Estimated by a model fitted to DFT

1. GaF3(01-12) with a trigonal SiO2(10-10) overlayer: ML-estimated r2SCAN+rVV10 work of interfacial separation 3.13 J/m2
2. Rh(001) on LaAlO3(10−14) (rhombohedral perovskite structure): ML-estimated r2SCAN+rVV10 (remark: this method failed a lab check: a work of adhesion's change between two substrates) work of separation (WoS) 1.71 J/m2
3. Fm-3m Co(111) on Pm-3m TiTc(100): ML-estimated r2SCAN+rVV10 work of interfacial separation 4.48 J/m2
4. Cs2PbCl6(110) with a t-HfO2(001) overlayer: ML-estimated r2SCAN+rVV10 work of interfacial separation 0.44 J/m2
5. hexagonal CuAlO2(11-20) with a RbLuSe2(10-14) overlayer: ML-estimated r2SCAN+rVV10 work of interfacial separation 0.72 J/m2
6. P-3m1 PtTe2(0001) on Pm-3m FeCo(110): ML-estimated r2SCAN+rVV10 work of interfacial separation 1.91 J/m2
7. Pmn21 Cu2HgSiSe4(010) on I4/mcm TlInSe2(100): ML-estimated r2SCAN+rVV10 work of interfacial separation 0.3 J/m2
8. Cu3NbSe4(110) with a Zr5Al3C(10-10) overlayer: ML-estimated r2SCAN+rVV10 (remark: this method failed a lab check: work of separation) work of interfacial separation 1.97 J/m2
9. In(001) with a Nb21S8(100) overlayer: ML-estimated r2SCAN+rVV10 work of interfacial separation 2.24 J/m2
10. CoPt(100) with a CuS2(100) overlayer: ML-estimated r2SCAN+rVV10 work of interfacial separation 2.75 J/m2
11. HfW2(111) with an YIr2(111) overlayer: ML-estimated r2SCAN+rVV10 work of interfacial separation 6.45 J/m2
12. Im-3m Mo(110) on I41/amd ScVO4(100): ML-estimated r2SCAN+rVV10 (remark: this method failed a lab check: work of separation) work of interfacial separation 1.57 J/m2
13. Cs2Se3(110) with a Nb21S8(100) overlayer: ML-estimated r2SCAN+rVV10 (remark: this method failed a lab check: work of separation) work of interfacial separation 1.59 J/m2
14. P4/mmm NbRu(110) on I4/mcm Ta2Ni(110): ML-estimated r2SCAN+rVV10 work of interfacial separation 5.45 J/m2
15. MoSe2(0001) with a Ni2In3(0001) overlayer: ML-estimated r2SCAN+rVV10 (remark: this method failed a lab check: work of separation) work of interfacial separation 0.52 J/m2
16. C2/m Ni3Sn4(001) on Pm-3m ZrRh3(100): ML-estimated r2SCAN+rVV10 work of interfacial separation 4.24 J/m2